* monoclinic silver aluminate (P2/m): ML-r²SCAN electronic part of the relative permittivity (ε<sub>el</sub>) 5.12
* orthorhombic ordered NaYHf<sub>0.6</sub>Ti<sub>0.4</sub>O<sub>4</sub> (Pnma): ML-HSE06 electronic part of the relative permittivity (ε<sub>el</sub>) 3.50
* rhombohedral Lu<sub>6</sub>Rb<sub>3</sub>B<sub>6</sub>ClO<sub>19</sub> (R3c): ML-r²SCAN electronic part of the relative permittivity (ε<sub>el</sub>) 3.02
* monoclinic Ag<sub>2</sub>ZnGeSe<sub>2</sub>S<sub>2</sub> (C2): ML-HSE06 electronic part of the relative permittivity (ε<sub>el</sub>) 6.52
* TlF3 (Pnma): ML-HSE06 electronic part of the relative permittivity (ε<sub>el</sub>) 3.17
* tetragonal Nb<sub>2</sub>LuO<sub>6</sub> (P4<sub>2</sub>/mnm): ML-PBEsol+U electronic part of the relative permittivity (ε<sub>el</sub>) 6.51
* orthorhombic KLaSnC<sub>4</sub>N<sub>8</sub> (P2<sub>1</sub>2<sub>1</sub>2): ML-r²SCAN electronic part of the relative permittivity (ε<sub>el</sub>) 3.35
* inverse spinel nickel gallate (P4<sub>1</sub>22): ML-HSE06 electronic part of the relative permittivity (ε<sub>el</sub>) 3.89
* triclinic VOsSc<sub>2</sub>O<sub>6</sub> (P1): ML-HSE06 electronic part of the relative permittivity (ε<sub>el</sub>) 5.83
* trigonal ScK<sub>3</sub>F<sub>6</sub> (P-3m1): ML-r²SCAN ε<sub>∞</sub> (r2SCAN) 1.96
* monoclinic HfAg<sub>2</sub>F<sub>6</sub> (P2<sub>1</sub>/c): ML-HSE06 electronic part of the relative permittivity (ε<sub>el</sub>) 2.38
* tetragonal V<sub>5</sub>Cu<sub>2</sub>O<sub>13</sub> (I4mm): ML-HSE06, on the structure from r2SCAN+U electronic part of the relative permittivity (ε<sub>el</sub>) 5.42
* orthorhombic AlScBa<sub>2</sub>O<sub>5</sub> (Cmc2<sub>1</sub>): ML-HSE06 electronic part of the relative permittivity (ε<sub>el</sub>) 3.49
* LiAlTeSe (I212121): ML-HSE06 electronic part of the relative permittivity (ε<sub>el</sub>) 5.05
* rhombohedral CuLaO<sub>2</sub> (R-3m): ML-r²SCAN electronic part of the relative permittivity (ε<sub>el</sub>) 4.57
* tetragonal Np<sub>2</sub>Cs<sub>3</sub>OCl<sub>10</sub> (I4/mmm): ML-HSE06 electronic part of the relative permittivity (ε<sub>el</sub>) 3.11